Approximate values from a learned model for possibly hypothetical materials (not calculations).

When glassy Ge<sub>0.37</sub>Sb<sub>0.34</sub>P<sub>0.29</sub> is calculated with ML-r²SCAN (remark: a learned potential made the glass), the static dielectric constant is 30.

We ran ML-r²SCAN on glassy Bi<sub>0.36</sub>Hf<sub>0.33</sub>Ti<sub>0.31</sub>O<sub>1.82</sub> (remark: a learned potential made the glass) and found that its static dielectric constant is 25.

When glassy Ca<sub>0.12</sub>Ge<sub>0.19</sub>S<sub>0.69</sub> is calculated with ML-r²SCAN (remark: a learned potential made the glass), the static dielectric constant is 7.4.

When glassy In<sub>0.32</sub>Te<sub>0.28</sub>Se<sub>0.4</sub> is calculated with ML-r²SCAN (remark: a learned potential made the glass), the static dielectric constant is 22.

We ran ML-r²SCAN on amorphous Al41Hf35Y24 oxynitride with 39% N (remark: a learned potential made the glass) and found that its static dielectric constant is 17.

We ran ML-r²SCAN on glassy Ti<sub>0.57</sub>Bi<sub>0.28</sub>La<sub>0.15</sub>O<sub>1.785</sub> (remark: a learned potential made the glass) and found that its static dielectric constant is 30.

When amorphous P12Se59S29 is calculated with ML-r²SCAN (remark: a learned potential made the glass), the static dielectric constant is 7.3.

When amorphous As30Ge20Si50 is calculated with ML-r²SCAN (remark: a learned potential made the glass), the static dielectric constant is 16.